Estimates, from a fitted model

# ML-estimated band gap [electron volts]; ML-estimated volume per atom [Å³]; ML-estimated Debye θ [K]
RbCo0.6Mn0.4Sb | 0.47 31 156
Na2ZrAl2Se6 | 2.26 26 197
Ba0.15Eu0.85LiPSe4 | 2.02 26 189
Y0.2In1.8O3 | 3.76 12.8 428
PtI | 1.10 27 128
monoclinic SnTa0.5Nb1.5O6 [C2/c] | 2.49 12.9 384
Na2La2Ti2.8Mg0.2O10 | 3.57 12.4 515
Gd0.99Nd0.01CoO2.968 | 1.32 10.6 470
Mg1.92Zn0.08PbO4 | 2.81 11.7 438
LiCu2B0.2N0.8O3F2 | 2.93 11.5 332
orthorhombic CdSe0.95S0.05O4 [Pmn2_1] | 4.17 13.3 305
As2Pd3O8 | 2.24 14.1 261
GdCrSe3 | 0.60 21 268
Sr2SnSe4 | 1.85 30 196
AlP(SeO4)2 | 5.51 12.7 406
Ge0.2N0.8 | 4.26 13.8 401
Y3Cd3InS9 | 2.59 24 247
Sn3P4 | 0.87 22 287
Zn0.59Cd0.41Te | 1.93 30 191
NbCu3Se0.14S3.86 | 2.55 20 289
Cs2WO3.3Cl2.7 | 3.92 26 128
Cu0.06Zn0.94CdO2 | 2.63 13.0 325
Zn0.7Mg0.3Ga2O4 | 4.63 10.5 549
ScCu3S0.05Se2.95 | 0.51 18.5 256